Neural-network predictions for known or invented materials.

[ML-r²SCAN+U] triclinic Cu2 O8 Tl3 V2 (10-2) (space group P-1): ionization energy = 5.38 eV
[ML-r²SCAN] rhombohedral O12 W1 Y6 (11-20) (space group R-3): ionization energy = 4.50 eV
[ML-r²SCAN] Mo2B2O9 (space group Pm), (001) surface: ionization energy = 8.55 eV
[ML-r²SCAN+rVV10] monoclinic Be1 Ga1 Se3 Si1 (010) (space group Cc): ionization energy = 5.50 eV
[ML-r²SCAN+rVV10] rhombohedral I3 S24 Sb1 (01-18) (space group R3m): ionization energy = 5.91 eV
[ML-r²SCAN+U] orthorhombic B1 Gd2 O7 Sb1 (010) (space group Imma): ionization energy = 5.69 eV
[ML-r²SCAN+rVV10] tetragonal Ge1 In2 S1 (001) (space group I-42d): ionization energy = 4.82 eV
[ML-r²SCAN] CaBe3Cd6Ni2O12 (space group Cmcm), (001) surface: ionization energy = 4.61 eV
[ML-r²SCAN+rVV10] monoclinic iron(III) selenide (Fe2Se3) (space group C2/c), (10-1) surface plane: ionization energy = 5.60 eV
[ML-r²SCAN] monoclinic B1 Mg2 N4 P1 (010) (space group Pc): ionization energy = 4.74 eV
[ML-r²SCAN] monoclinic Cd5 Lu2 O11 (001) (space group C2/c): ionization energy = 5.29 eV
[ML-r²SCAN+rVV10] orthorhombic phosphoryl fluoride (POF3) (space group Pnma), (101) surface plane: ionization energy = 9.25 eV
[ML-r²SCAN+rVV10] tetragonal Cd2 Ge1 Se4 (100) (space group I-42m): ionization energy = 6.13 eV
[ML-r²SCAN+rVV10] triclinic Ba1 Be2 F8 K2 (001) (space group P-1): ionization energy = 7.86 eV
[ML-r²SCAN+rVV10] rhombohedral O6 Re1 Sb1 (0001) (space group R-3): ionization energy = 8.52 eV
[ML-r²SCAN] orthorhombic Bi2 Mo1 O6 (011) (space group Imm2): ionization energy = 6.54 eV